crystal	symmetry	theory	conduction-band density-of-states effective mass [m_0]
Na₂SrNpCl₈	P2/m, No. 10	ML-r²SCAN+rVV10	11.7